These calculated values have been blurred a little, so none is exact

We ran approximate HSE06 on the Mg-on-Ga substitution and the S-on-O substitution on neighbouring sites in β-Ga2O3 and found that its binding energy in the neutral charge state is 0.83 eV.
When the nearest-neighbour pair of a single Zn atom replacing In and a single Zn atom replacing In in zinc-blende InP (space group F-43m) is calculated with approximate HSE06 (remark: the host may rearrange around Zn_In–Zn_In(0)), the binding energy with pair and constituents neutral is 0.32 eV.
We ran approximate r2SCAN on interstitial Cr diffusion in InGaZnO4 (space group P2/m) (ordered crystalline, charge +3, unpaired electrons: 3) (remark: r2SCAN's barrier changed by +0.41 eV from the smaller supercell to the larger, so it may not be converged in the cell's size) and found that its migration enthalpy (along [0 1 0]) is 1.19 eV.
We ran approximate r2SCAN on Ni on interstitial sites [0] in 4H-SiC and found that its migration barrier (within the (0 0 1) plane) is 2.54 eV.
When Ta on Hf's site next to a vacancy of Zr in HfZrO4 (space group Pc) (an ordered alloy) is calculated with approximate HSE06 (remark: some electrons of Ta_Hf–v_Zr(-7) may be the host's own; Ta_Hf–v_Zr(-7) may not be converged; Ta_Hf–v_Zr can rearrange into a lower defect), the ε(-4/-7) referenced to the valence band edge is 5.41 eV.
When substitutional germanium on the silicon sublattice next to an extra, interstitial copper atom in quartz (SiO2) (space group P3221) is calculated with approximate HSE06, the binding energy evaluated at the valence band's top is 0.43 eV.
When the V_Si-H_i pair in zircon (ZrSiO4) is calculated with approximate HSE06 (remark: the host may rearrange around v_Si–H_i(0)), the transition level below conduction band (0/-3) is 3.88 eV.
We ran approximate HSE06 on the Te vacancy paired with the Te vacancy at nearest-neighbour distance in zinc-blende CdTe and found that its neutral complex dissociation energy is 0.22 eV.
We ran approximate HSE06 on the first-neighbour pair formed by substitutional Nb on the Ti site and Al occupying one Ti site in anatase TiO2 (space group I41/amd) (remark: the host may rearrange around Al_Ti–Nb_Ti(+2); the host may rearrange around Al_Ti(+1)) and found that its binding energy when E_F lies at the host's own trapped hole's level is 0.31 eV.
When Na on Mg's site next to interstitial H in MgO (space group Fm-3m) is calculated with approximate HSE06, the thermodynamic 0/-2 level above the valence band is 5.42 eV.
We ran approximate HSE06 on an extra O atom between lattice sites and an interstitial O atom side by side in polar orthorhombic HfO2 and found that its thermodynamic +2/0 level above the valence band is 1.16 eV.
When the 1NN complex of Nb occupying one Zr site with Cl on the O sublattice in monoclinic ZrO2 is calculated with approximate HSE06, the reaction energy gain for Cl_O(+1) + Nb_Zr(-1) → Cl_O–Nb_Zr(0) is 0.81 eV.